HfSnBi2F14 (space group Cm), at 300 K / ML-r²SCAN / median free path (heat carriers): 4 nm
intermetallic TiCr (space group P2₁/m) / ML-r²SCAN / hydrostatic bulk modulus: 91 GPa
LaErO₃ (lanthanum erbium oxide) (space group Pnma) / ML-r²SCAN shifted to the HSE06 gap / birefringence at 589 nm: 0.05
Cs2AsBr5 (space group I4mm) / ML-r²SCAN+rVV10 / Debye temperature of the mean phonon frequency: 172 K